Estimates from a network trained on simulations:

formula  space group  theory  result
Ti5Fe4Cu  P4/mmm  ML-r2SCAN meta-GGA  minimum unscreened plasma energy over polarizations 2.98 eV
Sr6GaSi2  Immm  ML-r2SCAN meta-GGA  imaginary part of the interband dielectric function at 0.5 eV 23.7
La9Sc2Cu10Ni7  Pbcn  ML-r2SCAN meta-GGA  average interband dielectric loss factor ε″ over the 800–2500 nm band 45.7
BaMg2Si3O9  P-1  ML-r2SCAN meta-GGA  vibrational free energy at 50 K 87.6 meV per atom